Ti3HfGa2 [P-3m1]
functional: ML-r²SCAN, quasi-harmonic to first order
r²SCAN orientation-averaged coefficient of linear thermal expansion at room temperature: 9 ppm/°C

cubic Ag₁₈Bi₃In₇NP₃ [P-43m]
functional: ML-r²SCAN+rVV10
average linear thermal expansion coefficient at room temperature: 18 ppm/°C

trigonal GaHfO₁₀PPt₂ [P3₁21]
functional: ML-r²SCAN
average linear thermal expansion coefficient at room temperature: 4 ppm/°C

rhombohedral gold indium sulfide AuInS₂ [R-3m]
functional: ML-r²SCAN+rVV10, quasi-harmonic to first order
r²SCAN orientation-averaged coefficient of linear thermal expansion at room temperature: 6 ppm/°C

tetragonal zirconium tantalum carbide Zr₄TaC₄ [I4/m]
functional: ML-r²SCAN, quasi-harmonic to first order
r²SCAN orientation-averaged coefficient of linear thermal expansion at room temperature: 5 ppm/°C

tetragonal Sc-Ta-Ru compound Sc₂TaRu₃ [P4/mmm]
functional: ML-r²SCAN, quasi-harmonic to first order
r²SCAN orientation-averaged coefficient of linear thermal expansion at room temperature: 7 ppm/°C

orthorhombic lanthanum cobalt oxide LaCoO₃ [Amm2]
functional: ML-r²SCAN
average linear thermal expansion coefficient at room temperature: 9 ppm/°C

hexagonal tungsten nitride WN₂ [P6₃/mmc]
functional: ML-r²SCAN, quasi-harmonic to first order
r²SCAN orientation-averaged coefficient of linear thermal expansion at room temperature: 2 ppm/°C

YSc39Ga6Si3Mo [Cmm2]
functional: ML-r²SCAN
average linear thermal expansion coefficient at room temperature: 11 ppm/°C

monoclinic AsSb₂Se [Cm]
functional: ML-r²SCAN+rVV10, quasi-harmonic to first order
r²SCAN orientation-averaged coefficient of linear thermal expansion at room temperature: 15 ppm/°C

orthorhombic CaO₆P₂ [Pnma]
functional: ML-r²SCAN
average linear thermal expansion coefficient at room temperature: 12 ppm/°C

tetragonal chromium titanium niobium oxide CrTiNbO₆ [P-42₁m]
functional: ML-r²SCAN
average linear thermal expansion coefficient at room temperature: 6 ppm/°C